{"compound": "Ta5O7", "space_group": "Cmmm", "method": "ML-DFT-r2SCAN", "elastic modulus (E) [GPa]": 292}
{"compound": "N2TiV", "space_group": "Pmma", "method": "ML-DFT-r2SCAN", "elastic modulus (E) [GPa]": 451}
{"compound": "CsGaO6Si2", "space_group": "P2_1/c", "method": "ML-DFT-r2SCAN", "elastic modulus (E) [GPa]": 92}
{"compound": "Al7Co2Ga3Zr2", "space_group": "Pmm2", "method": "ML-DFT-r2SCAN", "elastic modulus (E) [GPa]": 202}
{"compound": "O12Os4Rb2Sr", "space_group": "R-3", "method": "ML-r2SCAN+rVV10", "elastic modulus (E) [GPa]": 94}
{"compound": "ZrTi4Al2Ga6Cu2", "space_group": "I4/mmm", "method": "ML-DFT-r2SCAN", "elastic modulus (E) [GPa]": 200}
{"compound": "NaCu2SbS4", "space_group": "I-42m", "method": "ML-r2SCAN+rVV10", "elastic modulus (E) [GPa]": 43.5}
{"compound": "FeHfMo4Pt2S17", "space_group": "P2_1/m", "method": "ML-r2SCAN+rVV10", "elastic modulus (E) [GPa]": 56}